Q: What does ML-HSE06 give for Ti2SnS6 (P-31m, No. 162)?
A: The estimated band gap Eg is 0.7 eV.

Task: estimate the ML-HSE06 result for Tutton salt Cs2Mn(SeO4)2·6H2O.
Answer: estimated band gap Eg 4.3 eV

Q: What does ML-HSE06 give for Cs2Al2ZnFeF12 (Pm, No. 6)?
A: The estimated band gap Eg is 4.0 eV.

Task: estimate the ML-HSE06 result for Cs6AcY3Bi2S12 (P-1, No. 2).
Answer: estimated band gap Eg 3.1 eV

Q: What does ML-HSEsol give for Bi2ZrHfO7 (I4122)?
A: The estimated band gap Eg is 3.5 eV.

Q: What does ML-HSE06 give for BaLaMgPO6 (F-43m, No. 216)?
A: The estimated band gap Eg is 5.4 eV.

Task: estimate the ML-HSE06 result for K2Sb4O11 (Pmma, No. 51).
Answer: estimated band gap Eg 3.4 eV

Q: What does ML-HSE06 give for Sr3SnS5 (P4/ncc, No. 130)?
A: The estimated band gap Eg is 2.8 eV.

Q: What does ML-HSE06 give for Sr4ZnFe2O6S2 (P-4m2, No. 115)?
A: The estimated band gap Eg is 3.3 eV.

Q: What does ML-HSE06 give for CrCo2 (Cmcm, No. 63)?
A: The estimated band gap Eg is 0.0 eV.

Task: estimate the ML-HSE06 result for MnZr7O16 (C222, No. 21).
Answer: estimated band gap Eg 3.6 eV

Q: What does ML-HSE06 give for MnPd2O6 (Pnnm)?
A: The estimated band gap Eg is 1.4 eV.

Q: What does ML-HSE06 give for HfZrZn2Ni2Rh2 (P1, No. 1)?
A: The estimated band gap Eg is 0.0 eV.

Task: estimate the ML-HSE06 result for MgSn(SO4)3 (R3c, No. 161).
Answer: estimated band gap Eg 4.9 eV

Q: What does ML-HSE06 give for Li5AuF8 (I-4)?
A: The estimated band gap Eg is 4.2 eV.

Task: estimate the ML-HSE06 result for AgNb2CdSe4 (P-42m).
Answer: estimated band gap Eg 0.0 eV

Task: estimate the ML-HSE06 result for BOBr (Pnma, No. 62).
Answer: estimated band gap Eg 5.9 eV

Task: estimate the ML-HSE06 result for GaMoF5 (Immm, No. 71).
Answer: estimated band gap Eg 3.2 eV

Task: estimate the ML-HSE06+D3 result for Ge3SeO5 (Cmc21).
Answer: estimated band gap Eg 4.1 eV

Q: What does ML-HSE06 give for Fe2Ag3BiF12 (Cmcm, No. 63)?
A: The estimated band gap Eg is 3.4 eV.

Q: What does ML-DD-RSH-CAM with spin-orbit coupling give for SrCuScTe2S (Cmcm, No. 63)?
A: The estimated band gap Eg is 1.1 eV.

Q: What does ML-HSE06 give for VO2F·H2O (P1, No. 1)?
A: The estimated band gap Eg is 3.6 eV.

Q: What does ML-DD-RSH-CAM with spin-orbit coupling give for Mg3AsN (Imma)?
A: The estimated band gap Eg is 2.2 eV.

Task: estimate the ML-evGW0 result for Th3SiS8 (I-42m, No. 121).
Answer: estimated band gap Eg 3.4 eV